Learned estimates of DFT results for known or invented materials:

Q: What does ML-r2SCAN give for the (31-1) surface of Nd2SiVO6 (space group C2/m) (remark: 4f levels left out)?
A: The valence band maximum below the vacuum level is 3.18 eV.

Task: estimate the ML-r2SCAN result for the (1-10) surface of SrGaPO (space group P-1).
Answer: valence band maximum below the vacuum level 4.23 eV

Task: estimate the ML-r2SCAN result for the (110) BaBe2N2 surface (space group I4/mcm, #140).
Answer: valence band maximum below the vacuum level 2.56 eV

Task: estimate the ML-r2SCAN result for the (100) LiHfF5 surface (space group C2/c, #15).
Answer: valence band maximum below the vacuum level 9.74 eV

Q: What does ML-r2SCAN give for the (001) NiSeO2 surface (space group C2, #5)?
A: The valence band maximum below the vacuum level is 5.14 eV.

Q: What does ML-r2SCAN give for the (032) Ca3Mg2Be3Te8 surface (space group P-1, #2)?
A: The valence band maximum below the vacuum level is 5.23 eV.

Task: estimate the ML-r²SCAN+rVV10 result for the (041) surface of CaZn2TeSe2 (space group Cmc21).
Answer: valence band maximum below the vacuum level 5.70 eV

Q: What does ML-r2SCAN give for the (100) surface of HfMo2N4 (space group Pnnm)?
A: The valence band maximum below the vacuum level is 2.82 eV.

Task: estimate the ML-r²SCAN+rVV10 result for the (010) Mg4Se3S surface (space group Pmn21, #31).
Answer: valence band maximum below the vacuum level 6.53 eV

Q: What does ML-r²SCAN+rVV10 give for the (001) K3SbTe4 surface (space group Pnma, #62)?
A: The valence band maximum below the vacuum level is 4.65 eV.

Q: What does ML-r2SCAN give for the (100) Li2ZnSnSe4 surface (space group I-4, #82)?
A: The valence band maximum below the vacuum level is 6.04 eV.

Q: What does ML-r²SCAN+U give for the (111) ZnCoGeO4 surface (space group Cmcm, #63)?
A: The valence band maximum below the vacuum level is 5.85 eV.

Task: estimate the ML-r²SCAN+rVV10 result for the (11-20) Cu2OsCl6 surface (space group R-3, #148).
Answer: valence band maximum below the vacuum level 6.05 eV

Task: estimate the ML-r²SCAN+rVV10 result for the (010) Lu2S3 surface (space group Pbcn, #60).
Answer: valence band maximum below the vacuum level 6.24 eV

Task: estimate the ML-r²SCAN+rVV10 result for the (001) CaZnSnN2 surface (space group P21/m, #11).
Answer: valence band maximum below the vacuum level 4.48 eV

Task: estimate the ML-r²SCAN+rVV10 result for the (101) Mg2HfSn2Se8 surface (space group P212121, #19).
Answer: valence band maximum below the vacuum level 5.74 eV

Task: estimate the ML-r²SCAN+D4 result for the (0001) BTeCl surface (space group P-3m1, #164).
Answer: valence band maximum below the vacuum level 5.94 eV

Task: estimate the ML-r2SCAN result for the (211) surface of BaSrPb2O6 (space group Pmn21).
Answer: valence band maximum below the vacuum level 5.67 eV

Task: estimate the ML-r2SCAN result for the (021) Ba3MgO4 surface (space group Pmmn, #59).
Answer: valence band maximum below the vacuum level 3.08 eV

Task: estimate the ML-r2SCAN result for the (11-20) Mg4ZnCd4S9 surface (space group P3m1, #156).
Answer: valence band maximum below the vacuum level 6.32 eV

Q: What does ML-r2SCAN give for the (100) Sc2Te3 surface (space group Pnma, #62)?
A: The valence band maximum below the vacuum level is 5.38 eV.

Q: What does ML-r²SCAN+rVV10 give for the (101) Sr2SiS4 surface (space group Pnma, #62)?
A: The valence band maximum below the vacuum level is 4.85 eV.

Task: estimate the ML-r²SCAN+rVV10 result for the (001) surface of Sr4Sb2O (space group I4/mmm).
Answer: valence band maximum below the vacuum level 3.51 eV

Q: What does ML-r²SCAN+rVV10 give for the (02-21) surface of Tl2Sr5F12 (space group R-3m)?
A: The valence band maximum below the vacuum level is 6.04 eV.